# ML estimates for materials that may not exist (not calculations)

amorphous Si31As19Te32S18 | ML-r²SCAN+rVV10 (remark: a learned potential made the glass) | formation energy -0.1 eV/atom